Surrogate-model predictions for materials that may not exist (not simulated directly).

| Crystal | Space group | Case | Functional | Remark | Result |
|---|---|---|---|---|---|
| BiCo3O8 | P41 | - | ML-r2SCAN+U | without LO-TO splitting | highest zone-center phonon 747 cm⁻¹ |
| majindeite (Mg2Mo3O8) | - | nitrogen replacing oxygen | ML-hybrid DFT (HSE06) | further charges may be stable | transition level above valence band (+1/0) 0.74 eV |
| Ca3(AsO4)2 | R-3m | - | ML-hybrid DFT (HSE06) | - | estimated band gap 6.09 eV |
| RuO2(110)/monolayer SnS | - | - | ML-r2SCAN+rVV10 | - | unrelaxed work of separation 1.90 J/m² |